Reminder to self: ML-estimated band gap E_g of Al13Na3S21 = 3.91 electronvolts.
In0.95Ge0.05F3 (ML-estimated bandgap: 6.83 electron volts)
The standard ML-estimated bandgap of As2 O11 Sb2 Sr1 (Cm, no. 8) is 3.8 eV.
The ML-estimated forbidden gap of Nb2 Ni1 S6 has a value of 0.59 eV.
Product: As2 Be1 Sn1
ML-estimated fundamental band gap: 1.2 eV
Exercise 4. Use the fact that the ML-estimated band gap energy of Ba1 Cs1 F6 I1 is 4.6 eV.
Hg1 La1 Rb1 Te3's ML-estimated band gap energy is 1.55 eV.
O5 Rb1 Ti1 V1 is characterized by a room-temperature ML-estimated band gap E_g of 2.1 eV.
In K2EuPW0.95Te0.05O8, ML-estimated forbidden gap is 2.77 electron volts.
Regarding Er0.92Fe0.08H2NO5, its ML-estimated bandgap is 3.46 eV.
The ML-estimated forbidden gap of Ba2CsAg3S5 is generally given as 1.7 eV.
Just to confirm, the room-temperature ML-estimated band gap of O18 Sr2 Te5 Ti3 is 3.18 electronvolts.
As for As1 N1 Zn3, its ML-estimated energy gap is 1.13 eV.
Ag0.8Cu7.2GeS6 exhibits an ML-estimated energy gap of 1.22 electron volts.